CaAu4Si2 [Cmmm]
functional: ML-r2SCAN
Ranganathan–Ostoja-Starzewski anisotropy index: 1.56

monoclinic CdRhMg [P2₁/c]
functional: ML-r2SCAN
longitudinal wave velocity: 4.46 km/s

CsVH2Cl8 [P-1]
functional: ML-r2SCAN+rVV10
crystal binding energy relative to isolated atoms: 3.05 eV atom⁻¹

orthorhombic Mn₃Al₂Ge₄Rh₃ [Pmma]
functional: ML-r2SCAN
CIELAB lightness: 75.4

Ag16ScB15Se32 [I-4]
functional: ML-HSE06
refractive index anisotropy (Δn): 0.044

orthorhombic Zn₂PdFe [Amm2]
functional: ML-r2SCAN
max. atomic moment: 2.93 μ_B

tetragonal Au₃RhTi₂ [P4mm]
functional: ML-r2SCAN
real part of the dielectric function at 633 nm: 13.8

triclinic BiLiLa [P1̄]
functional: ML-r2SCAN+rVV10
frequency of the highest longitudinal optical (LO) mode at the Γ point: 329 1/cm

monoclinic La₄As₂SeS₂ [C2/m]
functional: ML-r2SCAN
non-SOC r2SCAN band gap: 0.35 eV

triclinic Ga₂ZnS₂Se₂ [P1]
functional: ML-r2SCAN+rVV10
electron effective mass for density of states calculations: 0.209 m0

Fr4AmC2Br15 [P4/m]
functional: ML-r2SCAN+rVV10
solar absorptance of an opaque sample: 85.0 %

monoclinic ZrPdSrS₃ [P2₁/m]
functional: ML-r2SCAN
shear wave velocity: 2.34 km/s

tetragonal PdSnF₄ [I4/mcm]
functional: ML-r2SCAN with spin–orbit coupling
spin splitting of the valence band: 0.00 meV

monoclinic Mn₃Mg₂Li₇KO₁₄ [P2₁]
functional: ML-r2SCAN+U
vibrational zero-point energy: 72.9 meV per atom

tetragonal Tl₁₃Mn₄As₃S₁₇ [I4/mmm]
functional: ML-r2SCAN
C12: 18 GPa

triclinic MnNaRbO₃ [P1]
functional: ML-r2SCAN+rVV10
SOC-corrected cohesive energy: 4.24 eV atom⁻¹

orthorhombic Sn₄Co₆Fe₃In₆ [Immm]
functional: ML-r2SCAN
ρ0 × λ: 25.4 ×10⁻¹⁶ Ω m²

tetragonal Ga₃InAs₄Se₄ [I4̄m2]
functional: ML-r2SCAN+rVV10 and r2SCAN
polaronic electron mass: 0.131 m0

tetragonal Mo₆AlMn₄Ti [P4/mmm]
functional: ML-r2SCAN
C13: 117 GPa

tetragonal Nb₁₂Zr₂Sc [I4/mmm]
functional: ML-r2SCAN
C11: 197 GPa

Pnma NiGe(101)/F4̄3m GaAs(110) junction
functional: ML-r2SCAN+rVV10
minimum distance across the interface d_min: 2.34 Å

rhombohedral AuRb₃S₂ [R3̄c]
functional: ML-r2SCAN with spin–orbit coupling
conduction band spin-splitting energy: 0.0 meV

Ce3Zr3CoBr15 [Fddd]
functional: ML-r2SCAN
dimensionless Fröhlich hole–phonon coupling constant: 4.8

tetragonal Ag₂KSe₂ [I4/mmm]
functional: ML-r2SCAN
ε2 at 3 eV excluding the intraband (Drude) term: 1.79

trigonal HfTaCO₂ [P3m1]
functional: ML-r2SCAN+rVV10
density of states at the Fermi level: 0.243 per eV per atom

tetragonal PtW₄Ta₅ [P4/mmm]
functional: ML-r2SCAN
ρ_calc: 18.3 g/cm^3

tetragonal CoTi₄Ge [P4/mmm]
functional: ML-r2SCAN
ε2 at 1.5 eV excluding the intraband (Drude) term: 28.8

cubic AgSr₄Ge₃O₁₂ [Im3̄m]
functional: ML-r2SCAN
ε2 at 1 eV excluding the intraband (Drude) term: 6.9

LaAsSe [P21/m]
functional: ML-r2SCAN+rVV10
total magnetic moment per atom: 0.000 μ_B/atom

SrCa2Ag [P-62m]
functional: ML-r2SCAN
smallest principal Drude plasma energy ħω_p: 2.95 eV

orthorhombic Cu₅Pd₅Ba₂ [Pmmm]
functional: ML-r2SCAN
average interband ε₂ between 800 and 2500 nm: 19.3

orthorhombic Mg₆Ba₃Ge₃S₁₇ [Cmce]
functional: ML-HSE06
predicted smallest direct band-gap energy Eg,dir: 2.95 eV